* Sr2Ir4Sn3 in Cmce: ML-r2SCAN density 12 g/cm³
* SrSc2Al5 in Immm: ML-r2SCAN interband ε2 (3 eV) 14
* C20H10F2N2O2 in P-1: ML-r2SCAN+rVV10 shifted to the HSE06 gap onset of direct absorption at 1 per μm 2.7 eV
* CsTlMo2F10 in P21/c: ML-r2SCAN isochoric specific heat at 298 K 0.41 J/(g K)
* BaBiVO5 in P-1: ML-r2SCAN strongest infrared line's intensity 1750 km/mol
* Mg13Zr2V3Ni6Pt2 in P4mm: ML-r2SCAN resistivity times mean free path along worst axis 51 ×10⁻¹⁶ Ω m²
* Ca2Ta2O7 in Cmc21: ML-r2SCAN electron polaron mass 2.5 m_e
* NaFe4In5Mo6O32 in P1: ML-r2SCAN+U log moment slope with log volume 0.0
* a-Si0.56W0.44O1.145N0.864: ML-r2SCAN+rVV10 (remark: a learned potential made the glass) mean coordination of the cations 4.5
* CsCu2Sb in Fm-3m: ML-r2SCAN + SOC r2SCAN gap with the coupling 0.9 eV
* Ca8Al3Ni12Pd3 in I4/mmm: ML-r2SCAN vibrational free energy (50 K) 32 meV/atom
* BaFe2(Sb2O7)2 in P-1, (001) face, from the bulk band edges: ML-HSE06 electron affinity 3.6 eV
* MoPtRhMn in Pmmm: ML-r2SCAN width of hyperbolic range 0.00 eV
* Ba12Ra12Sr11NiO36 in P4/mmm: ML-r2SCAN volume 21 Å³ per atom
* VNiRhTh in Pmmm: ML-r2SCAN longitudinal sound speed 4.4 km/s
* HfMn3Zn8 in P3m1: ML-r2SCAN resistivity times mean free path 28 ×10⁻¹⁶ Ω m²
* CrMnGaC in P-3m1: ML-r2SCAN hydrostatic bulk modulus 159 GPa
* ZrFeIrNi in F-43m: ML-r2SCAN sunlight absorbed by an opaque piece 42 %
* Sc6Sb3SiO2 in C2/m: ML-r2SCAN lowest plasma frequency 2.1 eV
* Cr3Ag3P2S6 in R3c: ML-r2SCAN electron mass (in the ab plane) 2.4 m_e
* CsKCdH4 in Cmcm: ML-r2SCAN + SOC valence spin splitting 0.0 meV
* Tl3Si26 in R3m: ML-r2SCAN mean sound speed 4.3 km/s
* As(0001)/rhombohedral Al2O3(0001) stack: ML-r2SCAN+rVV10 with HSE06 band edges (remark: this method failed a lab check) hole barrier 2.8 eV
* Zr2Al3Fe9Cu4Ni6 in R-3m: ML-r2SCAN states at Fermi level 0.6 per eV per atom